Estimates for ideal, clean interfaces

Calculations on cubic RbI(100) on a trigonal MgI$_{2}$(0001) substrate with ML-estimated r2SCAN+rVV10 yield an interface separation energy of 0.16 J m⁻².

Calculations on fcc Pt(110) on a rhombohedral B$_{13}$C$_{2}$(0001) substrate with ML-estimated r2SCAN+rVV10 yield an interface separation energy of 4.54 J m⁻².

With ML-estimated r2SCAN+rVV10, we obtain for cubic LaPt$_{2}$(111) on a tetragonal Ba$_{4}$Sb$_{2}$O(101) substrate (remark: this method failed a lab check: work of separation) an interface separation energy of 1.47 J m⁻².

Calculations on Fm-3m CoSi2(110) on Imma BaAg2(112) with ML-estimated r2SCAN+rVV10 yield an interface separation energy of 2.05 J m⁻².

Calculations on P6/mmm YCu5(10-10) on P63/mmc C(0001) with ML-estimated r2SCAN+rVV10 yield an interface separation energy of 0.87 J m⁻².

Calculations on Immm Nb3B4(101) on P63/mmc Zr(10-10) with ML-estimated r2SCAN+rVV10 yield an interface separation energy of 5.29 J m⁻².

Calculations on hexagonal Ru(10-11) on a hexagonal Nb$_{3}$S$_{4}$(10-10) substrate with ML-estimated r2SCAN+rVV10 yield an interface separation energy of 2.6 J m⁻².

With ML-estimated r2SCAN+rVV10, we obtain for P42/mnm IrO2(110) on Pm-3m Ti3AlN(100) an interface separation energy of 4.68 J m⁻².

With ML-estimated r2SCAN+rVV10, we obtain for paraelectric BaAl$_{2}$O$_{4}$(0001) on a chalcopyrite-type CuPN$_{2}$(100) substrate an interface separation energy of 1.95 J m⁻².

With ML-estimated r2SCAN+rVV10, we obtain for P4/nmm LaOCl(001) on F-43m LiZnP(110) an interface separation energy of 0.29 J m⁻².

Calculations on C15 YNi$_{2}$(110) on a rhombohedral MgTiO$_{3}$(01-12) substrate with ML-estimated r2SCAN+rVV10 (remark: this method failed a lab check: work of separation) yield an interface separation energy of 1.74 J m⁻².

Calculations on rhombohedral RbHoSe$_{2}$(0001) on a cubic GaAs(111)A substrate with ML-estimated r2SCAN+rVV10 yield an interface separation energy of 0.29 J m⁻².

Calculations on cubic V$_{3}$Sn(100) on a WC-type ZrTe(10-11) substrate with ML-estimated r2SCAN+rVV10 yield an interface separation energy of 2.95 J m⁻².

Calculations on trigonal SiTe$_{2}$(0001) on a scheelite-type CaZnF$_{4}$(112) substrate with ML-estimated r2SCAN+rVV10 (remark: this method failed a lab check: work of separation) yield an interface separation energy of 0.27 J m⁻².

Calculations on rhombohedral RbTbSe$_{2}$(0001) on a trigonal BiPO$_{4}$(10-10) substrate with ML-estimated r2SCAN+rVV10 yield an interface separation energy of 0.4 J m⁻².

Calculations on hexagonal Hf$_{3}$Al$_{3}$C$_{5}$(0001) on a hexagonal Ti(10-10) substrate with ML-estimated r2SCAN+rVV10 yield an interface separation energy of 3.53 J m⁻².

With ML-estimated r2SCAN+rVV10, we obtain for tetragonal Ta$_{2}$Si(101) on a hexagonal WB$_{2}$(0001) substrate an interface separation energy of 4.97 J m⁻².

With ML-estimated r2SCAN+rVV10, we obtain for hexagonal C(0001) on a L10 NbIr(100) substrate an interface separation energy of 1.74 J m⁻².

With ML-estimated r2SCAN+rVV10, we obtain for Ti(0001) on Si-ended Mo3Si(110) (A15 structure) (remark: this method has passed no lab check, and failed one on pairs that react) a work of interfacial separation per unit area of 4.66 J m⁻².

With ML-estimated r2SCAN+rVV10, we obtain for Fd-3m YRh2(111) on Fm-3m Ir(111) an interface separation energy of 4.34 J m⁻².

With ML-estimated r2SCAN+rVV10, we obtain for orthorhombic Y$_{3}$Ge$_{5}$(011) on an orthorhombic Cu$_{2}$GeTe$_{3}$(010) substrate an interface separation energy of 1 J m⁻².

Calculations on rhombohedral LiPb(11-20) on a monoclinic TiO(201) substrate with ML-estimated r2SCAN+rVV10 yield an interface separation energy of 1.52 J m⁻².

Calculations on Ibam Ti6Ge5(011) on P63/mmc Tl(0001) with ML-estimated r2SCAN+rVV10 yield an interface separation energy of 1.65 J m⁻².

Calculations on cubic Fe(110) on a trigonal La$_{2}$O$_{3}$(01-11) substrate with ML-estimated r2SCAN+rVV10 (remark: this method failed a lab check: work of separation) yield an interface separation energy of 1.43 J m⁻².

With ML-estimated r2SCAN+rVV10, we obtain for WC-type ZrTe(10-10) on a monoclinic LaTaO$_{4}$(001) substrate (remark: this method failed a lab check: work of separation) an interface separation energy of 0.45 J m⁻².

Calculations on P-6m2 TaN(10-11) on Pm-3m CoAl(110) with ML-estimated r2SCAN+rVV10 yield an interface separation energy of 4.75 J m⁻².

With ML-estimated r2SCAN+rVV10, we obtain for Cu(111) on Si2N2O(010) (sinoite structure) (remark: this method failed its lab check) a work of interfacial separation per unit area of 1.77 J m⁻².

With ML-estimated r2SCAN+rVV10, we obtain for Nb(110) on Sc-ended ScB2(0001) (aluminium diboride structure) (remark: this method has passed no lab check, and failed one on pairs that react) a work of interfacial separation per unit area of 3.33 J m⁻².

Calculations on cubic YSe(100) on a cubic NdSe(100) substrate with ML-estimated r2SCAN+rVV10 yield an interface separation energy of 1.35 J m⁻².

With ML-estimated r2SCAN+rVV10, we obtain for hcp Os(10-10) on a tetragonal AgInS$_{2}$(110) substrate (remark: this method failed a lab check: work of separation) an interface separation energy of 2.4 J m⁻².

Calculations on α-V$_{2}$C(110) on a ferroelectric orthorhombic ZrO$_{2}$(100) substrate with ML-estimated r2SCAN+rVV10 (remark: this method failed a lab check: work of separation) yield an interface separation energy of 2.81 J m⁻².

With ML-estimated r2SCAN+rVV10, we obtain for hexagonal Ru$_{7}$B$_{3}$(0001) on a hcp Tl(0001) substrate an interface separation energy of 2.68 J m⁻².